Estimates for ideal, clean interfaces

1. Pt(001)/NaCl(110): ML-estimated r2SCAN+rVV10 (remark: this method failed a lab check: a work of adhesion's change between two substrates) work of separation 0.73 J/m^2
2. Pnma GeSe(100) on Cmcm BaCu4S3(011): ML-estimated r2SCAN+rVV10 work of separation 0.58 J/m^2
3. Fm-3m Rb2Se(110) on Pm-3m BaSnO3(110): ML-estimated r2SCAN+rVV10 work of separation 0.91 J/m^2
4. I4_1/amd YSi2(001) on Pm-3m LaPb3(110): ML-estimated r2SCAN+rVV10 work of separation 1.5 J/m^2
5. Fm-3m Co2MnGa(100) on R-3m MgCN2(01-12): ML-estimated r2SCAN+rVV10 (remark: this method failed a lab check: work of separation) work of separation 0.91 J/m^2
6. P-6m2 InSe(0001) on R-3m RbHoS2(0001): ML-estimated r2SCAN+rVV10 work of separation 0.21 J/m^2
7. Pm-3m SmRh(100) on Fm-3m NaF(100): ML-estimated r2SCAN+rVV10 (remark: this method failed a lab check: work of separation) work of separation 0.72 J/m^2
8. Fm-3m TiN(100) on Pm-3m YMg(110): ML-estimated r2SCAN+rVV10 work of separation 1.85 J/m^2
9. P6_3mc ZnO(0001)A on F-43m BAs(111)A: ML-estimated r2SCAN+rVV10 work of separation 3.17 J/m^2
10. Fm-3m Cu(100) on Pbcn Mo2C(010): ML-estimated r2SCAN+rVV10 work of separation 3.5 J/m^2
11. Cu(111)/KBr(110): ML-estimated r2SCAN+rVV10 (remark: this method failed a lab check: a work of adhesion's change between two substrates) work of separation 0.44 J/m^2
12. F-43m BeTe(110) on R-3m SmSI(0001): ML-estimated r2SCAN+rVV10 work of separation 0.17 J/m^2
13. I4/mmm Mn3Ga(001) on Fm-3m KH(110): ML-estimated r2SCAN+rVV10 (remark: this method failed a lab check: work of separation) work of separation 0.85 J/m^2
14. C2/m CoGe(100) on P6_3/mmc TlInS2(0001): ML-estimated r2SCAN+rVV10 (remark: this method failed a lab check: work of separation) work of separation 0.78 J/m^2
15. P6_3/mmc TiSe(10-10) on P6_3/mmc Os(10-11): ML-estimated r2SCAN+rVV10 work of separation 3.47 J/m^2
16. Pm-3m HoMg(110) on P-3m1 MgO2H2(0001): ML-estimated r2SCAN+rVV10 (remark: this method failed a lab check: work of separation) work of separation 0.72 J/m^2
17. Pbam Y4C5(110) on P63/mmc Zr(0001): ML-estimated r2SCAN+rVV10 work of separation 2.94 J/m^2
18. Fm-3m Ag(100) on P6/mmm ZrB2(11-20): ML-estimated r2SCAN+rVV10 work of separation 2.57 J/m^2
19. P6/mmm HfB2(10-11) on Im-3m Mo(111): ML-estimated r2SCAN+rVV10 work of separation 3.98 J/m^2
20. Pmmn CuTe(001) on I4/mmm NbGa3(101): ML-estimated r2SCAN+rVV10 work of separation 0.89 J/m^2
21. C2/m As2Te3(100) on Fm-3m HfO2(110): ML-estimated r2SCAN+rVV10 work of separation 0.28 J/m^2
22. P6_3/mmc Tc(0001) on P6_3/mmc Ti(10-11): ML-estimated r2SCAN+rVV10 work of separation 5.08 J/m^2
23. Cmcm ScGe(001) on R-3m Cs2O(10-14): ML-estimated r2SCAN+rVV10 (remark: this method failed a lab check: work of separation) work of separation 1.24 J/m^2
24. Pm-3m YbPd(111) on Pm-3m FeNi3(111): ML-estimated r2SCAN+rVV10 work of separation 3.04 J/m^2
25. Pnma TiB(001) on Fd-3m LaNi2(111): ML-estimated r2SCAN+rVV10 work of separation 2.96 J/m^2
26. C2/m Ga4GeO8(001) on Fm-3m SrS(100): ML-estimated r2SCAN+rVV10 work of separation 0.9 J/m^2
27. Pnnm Pd2B(101) on P6_3/mmc Re(10-11): ML-estimated r2SCAN+rVV10 work of separation 4.72 J/m^2
28. I4/mmm Sr3Ti2O7(001) on P-3m1 Pr2O2S(01-11): ML-estimated r2SCAN+rVV10 work of separation 0.96 J/m^2
29. P6/mmm ScB2(0001) on R3m NiS(11-20): ML-estimated r2SCAN+rVV10 work of separation 3.44 J/m^2
30. Pnma ZrPtGe(100) on Pmmn Ag3Sn(001): ML-estimated r2SCAN+rVV10 work of separation 2.71 J/m^2
31. Pm-3m YbHg(100) on Cmmm Nb5B6(010): ML-estimated r2SCAN+rVV10 work of separation 2.87 J/m^2
32. Fd-3m ScNi2(100) on P-3m1 PdTe2(0001): ML-estimated r2SCAN+rVV10 work of separation 2.69 J/m^2